Machine-learning estimates, not calculations

Q: What does ML-estimated HSE06 give for a nearest-neighbor pair of substitutional phosphorus on the zinc sublattice and indium in place of one zinc atom in wurtzite ZnO [P63mc] (remark: shallow levels aren't counted)?
A: The +4/+2 ionization level above the VBM is 1.27 eV.

Task: estimate the ML-predicted HSE06 result for a nearest-neighbor pair of an extra, interstitial H atom and Li substituting for W in tungstenite (WS2) [P63/mmc].
Answer: binding energy associated with Li_W(-3) + H_i(+1) → Li_W–H_i(-2) 2.33 eV